Output of a DFT surrogate for possibly hypothetical materials (not simulated directly).

At the ML-HSE06 + SOC level, a Ga₀.₅₆₂₅In₀.₄₃₇₅As/Al₀.₆₈₇₅In₀.₃₁₂₅As heterostructure on GaAs(001) (remark: this method failed a lab check) shows a barrier height for holes going from In₀.₄₃₇₅Ga₀.₅₆₂₅As to In₀.₃₁₂₅Al₀.₆₈₇₅As of 0.40 eV.

According to ML-HSE06 + SOC, a Zn₀.₈₇₅Cd₀.₁₂₅Se₀.₁₈₇₅Te₀.₈₁₂₅/Ga₀.₁₈₇₅In₀.₈₁₂₅As heterostructure on GaAs(001) (remark: this method failed a lab check) has a barrier height for holes going from Zn₀.₈₇₅Cd₀.₁₂₅Se₀.₁₈₇₅Te₀.₈₁₂₅ to In₀.₈₁₂₅Ga₀.₁₈₇₅As of -0.03 eV.

According to ML-HSE06 + SOC, an In₀.₉₃₇₅Al₀.₀₆₂₅As₀.₆₈₇₅Sb₀.₃₁₂₅/Zn₀.₈₇₅Cd₀.₁₂₅S₀.₅Te₀.₅ heterostructure on In₀.₃₇₅Al₀.₆₂₅As(001) (remark: this method failed a lab check) has a barrier height for holes going from In₀.₉₃₇₅Al₀.₀₆₂₅As₀.₆₈₇₅Sb₀.₃₁₂₅ to Zn₀.₈₇₅Cd₀.₁₂₅S₀.₅Te₀.₅ of 1.05 eV.

At the ML-HSE06 + SOC level, an AlSb₀.₆₂₅As₀.₃₇₅/Al₀.₅Ga₀.₅As₀.₁₂₅Sb₀.₈₇₅ heterostructure on Ge(110) (remark: this method failed a lab check) shows a barrier height for holes going from AlAs₀.₃₇₅Sb₀.₆₂₅ to Al₀.₅Ga₀.₅As₀.₁₂₅Sb₀.₈₇₅ of -0.48 eV.

According to ML-HSE06 + SOC, GaAs0.875P0.125/AlAs0.0625P0.9375 on InP(110) (remark: this method failed a lab check) has a barrier height for holes going from GaAs₀.₈₇₅P₀.₁₂₅ to AlAs₀.₀₆₂₅P₀.₉₃₇₅ of 0.75 eV.

At the ML-HSE06 + SOC level, an InP/Al₀.₇₅Ga₀.₂₅As₀.₆₂₅Sb₀.₃₇₅ heterostructure on InP(001) (remark: this method failed a lab check) shows a barrier height for holes going from InP to Al₀.₇₅Ga₀.₂₅As₀.₆₂₅Sb₀.₃₇₅ of -0.48 eV.

At the ML-HSE06 + SOC level, Zn0.75Mg0.25Se/ZnS0.25Se0.75 on GaAs(001) (remark: this method failed a lab check) shows a barrier height for holes going from Zn₀.₇₅Mg₀.₂₅Se to ZnS₀.₂₅Se₀.₇₅ of -0.11 eV.

At the ML-HSE06 + SOC level, InAs0.3125N0.6875/GaAs0.9375Sb0.0625 on InP(110) (remark: this method failed a lab check) shows a barrier height for holes going from InAs₀.₃₁₂₅N₀.₆₈₇₅ to GaAs₀.₉₃₇₅Sb₀.₀₆₂₅ of -0.01 eV.

According to ML-HSE06 + SOC, a Zn₀.₆₈₇₅Hg₀.₃₁₂₅S/Zn₀.₈₁₂₅Cd₀.₁₈₇₅S₀.₅₆₂₅Se₀.₄₃₇₅ heterostructure on Ge(110) (remark: this method failed a lab check) has a barrier height for holes going from Hg₀.₃₁₂₅Zn₀.₆₈₇₅S to Zn₀.₈₁₂₅Cd₀.₁₈₇₅S₀.₅₆₂₅Se₀.₄₃₇₅ of -0.04 eV.

At the ML-HSE06 + SOC level, an AlSb₀.₈₇₅As₀.₁₂₅/InP heterostructure on GaSb(001) (remark: this method failed a lab check) shows a barrier height for holes going from AlAs₀.₁₂₅Sb₀.₈₇₅ to InP of 0.37 eV.

According to ML-HSE06 + SOC, a GaSb/Ga₀.₀₆₂₅Al₀.₉₃₇₅Sb heterostructure on InP(001) (remark: this method failed a lab check) has a barrier height for holes going from GaSb to Al₀.₉₃₇₅Ga₀.₀₆₂₅Sb of 0.44 eV.

At the ML-HSE06 + SOC level, an Al₀.₈₁₂₅In₀.₁₈₇₅N/Ga₀.₈₇₅Al₀.₁₂₅N heterostructure on Al₀.₁₈₇₅Ga₀.₈₁₂₅N(0001) (remark: this method failed a lab check) shows a barrier height for holes going from In₀.₁₈₇₅Al₀.₈₁₂₅N to Al₀.₁₂₅Ga₀.₈₇₅N of -0.22 eV.

According to ML-HSE06 + SOC, InP/In0.5Ga0.5P on GaAs(001) (remark: this method failed a lab check) has a barrier height for holes going from InP to In₀.₅Ga₀.₅P of 0.18 eV.

According to ML-HSE06 + SOC, an Al₀.₆₈₇₅In₀.₃₁₂₅As/AlSb₀.₁₂₅As₀.₈₇₅ heterostructure on InP(110) (remark: this method failed a lab check) has a barrier height for holes going from In₀.₃₁₂₅Al₀.₆₈₇₅As to AlAs₀.₈₇₅Sb₀.₁₂₅ of -0.06 eV.

According to ML-HSE06 + SOC, a Hg₀.₄₃₇₅Cd₀.₅₆₂₅Se₀.₈₁₂₅Te₀.₁₈₇₅/In₀.₃₇₅Al₀.₆₂₅As₀.₄₃₇₅Sb₀.₅₆₂₅ heterostructure on GaAs(001) (remark: this method failed a lab check) has a barrier height for holes going from Hg₀.₄₃₇₅Cd₀.₅₆₂₅Se₀.₈₁₂₅Te₀.₁₈₇₅ to In₀.₃₇₅Al₀.₆₂₅As₀.₄₃₇₅Sb₀.₅₆₂₅ of -0.54 eV.

According to ML-HSE06 + SOC, a Ga₀.₆₈₇₅In₀.₃₁₂₅As/InP₀.₈₇₅As₀.₁₂₅ heterostructure on InP(110) (remark: this method failed a lab check) has a barrier height for holes going from In₀.₃₁₂₅Ga₀.₆₈₇₅As to InAs₀.₁₂₅P₀.₈₇₅ of 0.41 eV.

According to ML-HSE06 + SOC, In0.5Al0.1875Ga0.3125As/GaSb on GaAs(001) (remark: this method failed a lab check) has a barrier height for holes going from In₀.₅Al₀.₁₈₇₅Ga₀.₃₁₂₅As to GaSb of -1.07 eV.

According to ML-HSE06 + SOC, an Al₀.₉₃₇₅Ga₀.₀₆₂₅As₀.₃₁₂₅P₀.₂₅Sb₀.₄₃₇₅/Ge heterostructure on Ge(110) (remark: this method failed a lab check) has a barrier height for holes going from Al₀.₉₃₇₅Ga₀.₀₆₂₅As₀.₃₁₂₅P₀.₂₅Sb₀.₄₃₇₅ to Ge of -0.59 eV.

At the ML-HSE06 + SOC level, Si/In0.5625Ga0.4375P on Si(001) (remark: this method failed a lab check) shows a barrier height for holes going from Si to In₀.₅₆₂₅Ga₀.₄₃₇₅P of -0.11 eV.

At the ML-HSE06 + SOC level, an InSb₀.₁₂₅As₀.₈₇₅/InAs₀.₀₆₂₅P₀.₄₃₇₅Sb₀.₅ heterostructure on InAs(001) (remark: this method failed a lab check) shows a barrier height for holes going from InAs₀.₈₇₅Sb₀.₁₂₅ to InAs₀.₀₆₂₅P₀.₄₃₇₅Sb₀.₅ of -0.17 eV.

According to ML-HSE06 + SOC, an Al₀.₈₁₂₅In₀.₁₈₇₅N/Al₀.₈₇₅In₀.₁₂₅N heterostructure on GaN(0001) (remark: this method failed a lab check) has a barrier height for holes going from In₀.₁₈₇₅Al₀.₈₁₂₅N to In₀.₁₂₅Al₀.₈₇₅N of 0.11 eV.

At the ML-HSE06 + SOC level, GaAs0.125P0.875/AlAs0.9375P0.0625 on AlAs0.1875P0.8125(001) (remark: this method failed a lab check) shows a barrier height for holes going from GaAs₀.₁₂₅P₀.₈₇₅ to AlAs₀.₉₃₇₅P₀.₀₆₂₅ of 0.10 eV.

According to ML-HSE06 + SOC, a Ga₀.₁₂₅In₀.₈₇₅As/Al₀.₅In₀.₅Sb heterostructure on GaSb(110) (remark: this method failed a lab check) has a barrier height for holes going from In₀.₈₇₅Ga₀.₁₂₅As to In₀.₅Al₀.₅Sb of -0.57 eV.

According to ML-HSE06 + SOC, an In₀.₂₅Al₀.₁₈₇₅Ga₀.₅₆₂₅As/Al₀.₃₇₅Ga₀.₆₂₅As₀.₉₃₇₅P₀.₀₆₂₅ heterostructure on Al₀.₂₅Ga₀.₇₅As(001) (remark: this method failed a lab check) has a barrier height for holes going from In₀.₂₅Al₀.₁₈₇₅Ga₀.₅₆₂₅As to Al₀.₃₇₅Ga₀.₆₂₅As₀.₉₃₇₅P₀.₀₆₂₅ of 0.23 eV.